Compound; Symmetry; Method; Band gap pressure coefficient [meV/GPa]
Rb2RuI6; #148; ML-r2SCAN+rVV10; -82